Surrogate-model predictions

a thortveitite-type In2Si2O7(110)/tetragonal CuGaSe2(101) stack was studied in ML-r²SCAN+rVV10, where its interfacial work of separation equals 0.62 J/m2.
Within ML-r²SCAN+rVV10, a cubic ScS(100)/tetragonal InGaP2(001) [zincblende (100)] stack (remark: this method failed a lab check: work of separation) is found to have an interfacial work of separation of 0.95 J/m2.
a δ-Ni2Si(101)/tetragonal Pd4S(110) stack was studied in ML-r²SCAN+rVV10, where its interfacial work of separation equals 3.75 J/m2.
a CrB-type NiB(010)/orthorhombic AgCu2PS4(010) stack was studied in ML-r²SCAN+rVV10 (remark: this method failed a lab check: work of separation), where its interfacial work of separation equals 1.21 J/m2.
a L10 NbIr(101)/rhombohedral RhF3(10-14) stack was studied in ML-r²SCAN+rVV10 (remark: this method failed a lab check: work of separation), where its interfacial work of separation equals 3.41 J/m2.
Within ML-r²SCAN+rVV10, P63/mmc NiAs(10-11) on P6/mmm YSi2(10-11) is found to have an interfacial work of separation of 2.14 J/m2.
Within ML-r²SCAN+rVV10, an orthorhombic IrSi(101)/rhombohedral LaCuO2(11-20) stack (remark: this method failed a lab check: work of separation) is found to have an interfacial work of separation of 1.36 J/m2.
P42/mnm NiF2(110) on Fd-3m Ge(100) was studied in ML-r²SCAN+rVV10, where its interfacial work of separation equals 0.79 J/m2.